Estimated by a model fitted to DFT

## P6/mmm ThNi2(10-11) on I-42m V3S(101)
surrogate r2SCAN+rVV10 results
work of separation: 3.21 J/m2

## tetragonal ditungsten boride (101) with an orthorhombic hafnium disilicide (001) overlayer
surrogate r2SCAN+rVV10 results
work of separation: 4.27 J/m2

## pyrite-type palladium diantimonide (100) with a cubic YPt$_3$ (100) overlayer
surrogate r2SCAN+rVV10 results
work of separation: 2.68 J/m2

## tetragonal AlInP$_2$ (100) [zincblende (110)] with an antiperovskite Ti$_3$AlN (100) overlayer
surrogate r2SCAN+rVV10 results
remark: this method failed a lab check: work of separation
work of separation: 1.81 J/m2

## orthorhombic yttrium fluoride (010) with a cubic TmAu (110) overlayer
surrogate r2SCAN+rVV10 results
remark: this method failed a lab check: work of separation
work of separation: 0.88 J/m2

## Ce(001) on TiAl-ended Ti3AlC(001) (antiperovskite structure)
surrogate r2SCAN+rVV10 results
remark: this method has passed no lab check, and failed one on pairs that react
work of separation: 2.4 J/m2

## Im-3m W(100) on Pm-3m TmAu(110)
surrogate r2SCAN+rVV10 results
work of separation: 3.46 J/m2

## tetragonal Sr$_2$Nb$_5$O$_9$ (001) with a bcc niobium (110) overlayer
surrogate r2SCAN+rVV10 results
work of separation: 2.23 J/m2

## Pnma NiSi(001) on P4/mmm K2PtCl4(201)
surrogate r2SCAN+rVV10 results
remark: this method failed a lab check: work of separation
work of separation: 0.51 J/m2

## I23 Bi12SiO20(100) on Fm-3m SnTe(100)
surrogate r2SCAN+rVV10 results
work of separation: 0.69 J/m2

## rock-salt terbium monotelluride (100) with an orthorhombic iron monoboride (001) overlayer
surrogate r2SCAN+rVV10 results
work of separation: 1.82 J/m2

## hexagonal zirconium diboride (11-20) with a tetragonal chromium dioxide (101) overlayer
surrogate r2SCAN+rVV10 results
work of separation: 3.23 J/m2